Crystal  Method  Shortest distance across [Å]
Fm-3m NaI(100) on a Cmcm BaZnOS(011) substrate, coincidence cell 2  ML-r2SCAN+rVV10  2.33
Fm-3m Li2S(111) on an I4/mcm Zr2Ni(101) substrate  ML-r2SCAN+rVV10  2.45